Properties predicted by machine learning.

With ML-r2SCAN+rVV10, we obtain for BiOI (space group P4/nmm, No. 129) an electron effective mass m* of 0.3 m_0.
Calculations on Hf3Ta2Sb3O16 (space group Amm2, No. 38) with ML-r2SCAN+U yield an electron effective mass m* of 2.3 m_0.
With ML-r2SCAN+rVV10, we obtain for BiGaS3 (space group Ama2) an electron effective mass m* of 0.4 m_0.
Calculations on BaCrF4 (space group I4/mcm) with ML-r2SCAN+U yield an electron effective mass m* of 0.8 m_0.